# A fitted model's guesses for materials that may not exist (not simulated directly)

formula	functional	remark	threshold voltage shift [V]
amorphous SiO₂/HfO₂ with a mixed-oxide dipole layer (75% Li, 25% W)	ML-r2SCAN	a learned potential made the glass; this method failed a lab check; the HfO2 is largely crystalline	-0.80
amorphous SiO₂/HfO₂ with a mixed-oxide dipole layer (75% C, 25% Li)	ML-r2SCAN	a learned potential made the glass; this method failed a lab check; the HfO2 is largely crystalline	-0.94
amorphous SiO₂/HfO₂ with a mixed-oxide dipole layer (50% Al, 50% Te)	ML-r2SCAN	a learned potential made the glass; this method failed a lab check; the HfO2 is largely crystalline	-0.37
amorphous SiO2/HfO2 with an oxide layer of 75% Sm and 25% Ac	ML-r2SCAN	a learned potential made the glass; this method failed a lab check; the HfO2 is largely crystalline	-0.53